Estimated by a model fitted to DFT

formula	symmetry	case	method	result
C	Fd-3m	Mg substituting for C beside substitutional Cr on the C sublattice	ML-estimated HSE06	neutral complex dissociation energy 5.45 eV
fluorite CaF2	-	Ta_Ca-W_Ca pair	estimated HSE06	binding energy of the -1 complex 1.57 eV
zinc-blende ZnS	F-43m	substitutional Si on the Zn site as a nearest neighbour of C on the S sublattice	surrogate HSE06	binding energy of the pair in charge state -2 0.98 eV
HfZrO4	Pc	Ga_Zr-La_Hf complex, an ordered alloy	ML-HSE06	energy gain upon Ga_Zr(-1) + La_Hf(-1) → Ga_Zr–La_Hf(-2) 0.13 eV
3C-SiC	-	P_Si substitutional defect and interstitial N on neighbouring sites	ML-estimated HSE06	binding energy of the neutral pair 1.43 eV
zinc-blende GaAs	-	nearest-neighbor pair of substitutional iodine on the arsenic sublattice and carbon at a gallium site	ML-predicted HSE06	binding energy, neutral complex from neutral partners 1.54 eV
A-La2O3	-	Zr on the La sublattice next to Sn on the La sublattice	ML-estimated HSE06	binding energy in the neutral charge state 2.15 eV
Si-I	-	nearest-neighbor pair of a Cr_i interstitial and a cobalt atom at an interstitial site	estimated HSE06	binding energy when E_F lies at the valence band's top -0.09 eV
orthorhombic Si2N2O	-	complex of substitutional Hf on the Si sublattice and a N atom at an interstitial site	estimated HSE06	binding energy when E_F lies at mid-gap 0.8 eV
α-quartz SiO2	-	first-neighbour pair formed by the B_Si substitutional defect and one Hf atom in place of a host Si atom	ML-estimated HSE06	binding energy of the pair in charge state +1 0.59 eV
wurtzite GaN	-	one Sc atom in place of a host Ga atom paired with a single La atom replacing Ga at nearest-neighbour distance	ML-estimated HSE06	binding energy (positive if they attract) (Fermi level at mid-gap) 0.03 eV
polar orthorhombic HfO2	-	La on Hf's site next to interstitial O	ML-HSE06	binding energy (positive if they attract) (La_Hf(0) + O_i(+2) → La_Hf–O_i(+2)) 0.88 eV